Estimates, from a fitted model

Each compound, then its ML-estimated average volume per atom [Å³]
Nd6CdTe2: 30.4
KH2NO3 (P21/c): 12.94
CrPCu2O6: 10.83
KDyW2O8: 13.19